{"compound": "ordered Cs₁.₅Na₀.₅AgO₃", "space_group": "Pmmm", "method": "ML-DFT-r2SCAN", "E_f [eV per atom]": -0.86}
{"compound": "Bi13Co3", "space_group": "P4/mmm", "system": "(112) surface", "method": "ML-DFT-r2SCAN", "S adsorption energy (r2SCAN) [eV]": -0.61}